triclinic Cu2GePt2PbO6 (P-1) by ML-r²SCAN+U -> estimated band gap 0.52 eV
tetragonal Pt-Rh-Sc-Sn compound PtRh4ScSn2 (P4/mmm) by ML-r2SCAN -> formation enthalpy -0.69 eV per atom
Pb(111) on Li2O(111) (antifluorite structure) by ML-r²SCAN+rVV10 with HSE06 band edges -> electron injection barrier 4.98 eV
Sc2Se3 (C2/m), Mn on Sc's site, in the growth that favours it most by ML-r²SCAN with HSE06 band edges (remark: further charges may be stable) -> E_form (EF at midgap) 0.16 eV